Q: What does ML-r²SCAN give for BaTl4O7(11-1) surface (C2/c)?
A: The surface energy is 0.57 J/m².